{"compound": "bilayer LiI(H2O)2", "method": "ML-r²SCAN+rVV10", "remark": "this method failed a lab check", "separation work [J/m^2]": 0.346}
{"compound": "cubic Cs3VSe4", "space_group": "I-43m, #217", "method": "ML-r²SCAN+rVV10", "remark": "without LO-TO splitting", "highest-frequency Γ mode without LO–TO splitting [cm⁻¹]": 358}
{"compound": "1L palladium disulfide/Nb2CS2", "method": "ML-r²SCAN+rVV10", "unrelaxed work of separation W_sep [J/m^2]": 0.30}
{"compound": "tantalum borate (110) on niobium diboride (10-11)", "method": "ML-r²SCAN+rVV10", "remark": "this method failed a lab check", "interface separation energy [J/m^2]": 1.48}
{"compound": "monoclinic Ba4TlBiTe2O12", "space_group": "Cm, #8", "method": "ML-r²SCAN and HSE06", "static dielectric constant ε_0": 28.7}
{"compound": "Mg5Se4S", "space_group": "P3m1", "method": "ML-HSE06", "estimated electronic band gap [eV]": 3.52}
{"compound": "Rb2IBr3", "space_group": "Ibam", "method": "ML-r²SCAN+rVV10", "heat of formation [eV/atom]": -1.32}
{"compound": "glassy Al2O3-ZnO-In2O3-SnO2 (molar ratio 36.3:40:11.9:11.9)", "method": "ML-r²SCAN+rVV10", "remark": "a learned potential made the glass", "Young's modulus [GPa]": 124}
{"compound": "monoclinic CaYHf8C3P7", "space_group": "P2/m, #10", "system": "(1 1 3) surface", "method": "ML-RPBE", "ΔE_OH* (RPBE) [eV]": -0.90}
{"compound": "Zn0.625Mg0.375S0.875Te0.125/SiGe (Ge fraction 0.96875) heterojunction, strained to GaAs (001)", "method": "ML-HSE06 + spin-orbit coupling", "remark": "this method failed a lab check", "conduction band step from Zn0.625Mg0.375S0.875Te0.125 to Si0.03125Ge0.96875 [eV]": -0.18}
{"compound": "Ni2ZnO3", "space_group": "P-3m1", "system": "(0001) surface", "method": "ML-r²SCAN+rVV10", "ionization potential [eV]": 4.80}
{"compound": "monolayer BiOCl on Al(100)", "method": "ML-r²SCAN+rVV10", "unrelaxed work of separation W_sep [J/m^2]": 0.23}